{"compound": "MgCu2 contact on silicon(110)", "method": "ML-r2SCAN with HSE06 band edges", "remark": "this method failed a lab check", "barrier height Φ_Bn [eV]": 0.52}
{"compound": "PdTe on AlP(001)", "method": "ML-r2SCAN with HSE06 band edges", "remark": "this method failed a lab check", "barrier height Φ_Bn [eV]": 0.95}
{"compound": "AuZn on AlP(001)", "method": "ML-r2SCAN with HSE06 band edges", "remark": "this method failed a lab check", "barrier height Φ_Bn [eV]": 0.95}
{"compound": "Re2P on GaSb(110)", "method": "ML-r2SCAN with HSE06 band edges", "remark": "this method failed a lab check", "barrier height Φ_Bn [eV]": 0.29}